crystal & functional & remark & predicted Tauc gap energy E_T [eV] \\
\hline
Al30.5Zn6.2Ga4.5O58.8 glass & ML-r2SCAN with HSE06's shift & a learned potential made the glass; this method failed a lab check & 4.44 \\
Si–Sr–O–N glass (36.8 at.% Si, 4.6 at.% Sr, 19.3 at.% O and 39.3 at.% N) & ML-r2SCAN with HSE06's shift & a learned potential made the glass; this method failed a lab check & 4.78 \\
SbTeS glass (atomic ratio Sb:Te:S = 32:13:55) & ML-r2SCAN with HSE06's shift & a learned potential made the glass; this method failed a lab check & 1.31 \\
Zn35.7Te6.9Ga3.2O54.2 glass & ML-r2SCAN with HSE06's shift & a learned potential made the glass; this method failed a lab check & 2.75 \\